Surrogate-model predictions

## P-6m2 MoP(10-10) on Pm-3m Pd3Sn(110)
estimated r2SCAN+rVV10 results
work of separation: 3.03 J/m²

## cubic Nb<sub>3</sub>Pt(110)/tetragonal LaCuOSe(100)
estimated r2SCAN+rVV10 results
remark: this method failed a lab check: work of separation
work of separation: 2.45 J/m²

## hexagonal YGa<sub>2</sub>(11-20)/cubic YH<sub>2</sub>(111)
estimated r2SCAN+rVV10 results
work of separation: 1.7 J/m²

## orthorhombic RuB<sub>2</sub>(001)/hexagonal ZrB<sub>2</sub>(10-11)
estimated r2SCAN+rVV10 results
work of separation: 3.28 J/m²

## cubic V<sub>3</sub>Si(111)/hexagonal ZnO(0001)B
estimated r2SCAN+rVV10 results
remark: this method failed a lab check: work of separation
work of separation: 4.09 J/m²

## tetragonal ZrH<sub>2</sub>(101)/cubic HoHg(111)
estimated r2SCAN+rVV10 results
work of separation: 1.95 J/m²

## orthorhombic Sc<sub>2</sub>Se<sub>3</sub>(001)/cubic C(111)
estimated r2SCAN+rVV10 results
work of separation: 1.73 J/m²

## hexagonal AuSn(10-11)/cubic Cr(100)
estimated r2SCAN+rVV10 results
work of separation: 2.71 J/m²

## cubic MgAu(110)/cubic LaAlO<sub>3</sub>(110)
estimated r2SCAN+rVV10 results
remark: this method failed a lab check: work of separation
work of separation: 1.1 J/m²

## P63/mmc Zr(10-11) on Fddd TiGe2(111)
estimated r2SCAN+rVV10 results
work of separation: 3.47 J/m²

## P63/mmc K3Bi(0001) on R-3m Ba3Nb2O8(0001)
estimated r2SCAN+rVV10 results
work of separation: 0.92 J/m²

## orthorhombic Nb<sub>2</sub>C(011)/cubic NdCd(110)
estimated r2SCAN+rVV10 results
work of separation: 2.46 J/m²

## P6/mmm ZrB2(11-20) on R-3m Sr3V2O8(01-12)
estimated r2SCAN+rVV10 results
remark: this method failed a lab check: work of separation
work of separation: 1.96 J/m²

## tetragonal W<sub>2</sub>B(101)/hexagonal Ti(10-10)
estimated r2SCAN+rVV10 results
work of separation: 5.6 J/m²

## orthorhombic Ag<sub>3</sub>Sn(100)/monoclinic Ni<sub>3</sub>Sn<sub>4</sub>(001)
estimated r2SCAN+rVV10 results
work of separation: 1.63 J/m²

## R-3m Pt2Te3(0001) on Pnma PdGe(011)
estimated r2SCAN+rVV10 results
work of separation: 0.82 J/m²